Output of a DFT surrogate for real and hypothetical materials (not simulated directly).

We ran ML-r2SCAN+rVV10 on Ag1 Al1 Cd2 Se4 (No. 121) and found that its m_h* along c is 0.90 m_e.